barium platinate (BaPtO3) (Pnma, orthorhombic) (at 300 kelvin) was studied in ML-DFT-r2SCAN, where its median phonon mean free path for heat conduction equals 24.3 nm.
Within ML-DFT-HSE06, Sb12GeO20 (I-4, tetragonal) is found to have an average volume per atom of 17.0 Å^3/atom.
GaPdCuSe3 (P2_12_12_1, orthorhombic) was studied in ML-r2SCAN shifted to the HSE06 gap, where its direct absorption onset at α = 1 μm⁻¹ equals 1.12 eV.
URb2Br2Cl4 (Cmc2_1, orthorhombic) was studied in ML-r2SCAN+U, where its separation of the two highest valence bands in the VBM spin channel equals 0.001 eV.